ML-r2SCAN+rVV10 with HSE06 band edges predicts that monolayer BiOBr on Fe(100) (remark: this method failed a lab check) has a Schottky barrier to the conduction band of -0.70 eV.

ML-DFT (r2SCAN) predicts that Ca1 In5 Pt1 W1 (Imm2) has a Drude plasma energy ħΩ_p of 3.29 eV.

ML-r2SCAN+rVV10 with HSE06 band edges gives the PtIn$_2$(110) [Fm$\bar{3}$m]/GaSb(100) [F$\bar{4}$3m] interface (remark: this method failed a lab check) a Schottky barrier to the conduction band of 0.59 eV.

ML-DFT (r2SCAN) predicts that Al2 O6 Sc1 Y1 (R$\bar{3}$) has an ε(0) of 15.6.

ML-DFT (r2SCAN) predicts that Li3 Se4 Ti1 Tl1 (Pnma) has an ε(0) of 14.9.

ML-r2SCAN+rVV10 gives a film of ZrW$_2$(111) [Fd$\bar{3}$m] on YRhS$_2$(001) [Pnma] (remark: this method failed a lab check) an ideal work of separation (W$_{sep}$) of 3.34 J m-2.

ML-DFT (r2SCAN) gives the BeCo–AlGaN$_2$(10$\bar{1}$0) interface an interfacial energy σ of 1.68 J m-2.

ML-hybrid DFT (HSE06) predicts that a Ti-on-Te antisite in O6 Sr1 Te1 Ti1 (P312) (remark: further charges may be stable) has a (+/0) CTL above the VBM of 1.12 eV.